# Output of a DFT surrogate for known or invented materials (not simulated directly)

## Ag3TaTe4 [Pc, no. 7]
ML-DFT (r2SCAN) results
estimated band gap: 1.16 eV

## junction between In0.375Ga0.625As0.4375P0.5625 and AlP0.3125As0.6875 (substrate: GaAs(001))
ML-HSE06 + SOC results
remark: this method failed a lab check
electron barrier from the first layer into the second: -0.01 eV

## Al3InSb4 [P-43m, no. 215], Al vacancy (Vac_Al) diffusion, ion charge: 3, path: the easiest
ML-HSE06 on a learned potential's paths results
migration barrier: 1.77 eV

## CuCd2O6 [C2/m]
ML-r²SCAN+U results
shear modulus: 33.6 GPa

## AgCl6LiMo [Pca21, no. 29]
ML-hybrid DFT (HSE06) results
estimated band gap: 1.09 eV

## junction between Ge0.21875Si0.78125 and Si (substrate: Ge(001))
ML-HSE06 + SOC results
remark: this method failed a lab check
hole barrier from the first layer into the second: 0.10 eV

## junction between NaSbO3 and LaY0.25Al0.75O3 (substrate: LaAl0.75Sc0.25O3(001))
an ML model of a dielectric-dependent hybrid + SOC results
remark: this method failed a lab check
hole barrier from the first layer into the second: -0.90 eV

## (111) CrTi surface [Pm-3m, no. 221]
ML-r²SCAN+rVV10 results
work function: 3.72 eV

## Cu3Au(111)/1L PdSe2 junction
ML-r²SCAN+rVV10 results
unrelaxed work of separation: 1.46 J/m²

## Ba12BeNb4O23 [P21]
ML-DFT (r2SCAN) results
remark: without LO-TO splitting
highest zone-center phonon frequency: 840 cm-1

## In2O5Te [P-1, no. 2]
ML-DFT (r2SCAN) results
formation energy: -1.49 eV/atom

## TiN(001) on Nb2O5(100) (B-type pentoxide structure)
ML-r²SCAN+rVV10 with HSE06 band edges results
electron barrier: 0.38 eV

## junction between AlSb0.1875As0.8125 and Sn0.0625Si0.9375 (substrate: Si(001))
ML-HSE06 + SOC results
remark: this method failed a lab check
hole barrier from the first layer into the second: 0.05 eV

## (10-12) C4CaZn surface [P6/mmm, no. 191]
ML-DFT (r2SCAN) results
work function: 3.14 eV

## Bi3La4PdRu2Te6Y8 [I4mm, no. 107]
ML-DFT (r2SCAN) results
shear modulus: 32.8 GPa

## AlBI6O18 [P42/m], Cl on O's site
ML-r²SCAN with HSE06 band edges results
remark: further charges may be stable
transition level above valence band (+1/0): 2.62 eV